1. Fe2MnLiC in P4/mmm: ML-r2SCAN daylight through a 10 nm film 30.0 %
2. Hf3PtAg2 in P-3m1: ML-r2SCAN daylight through a 10 nm film 36.5 %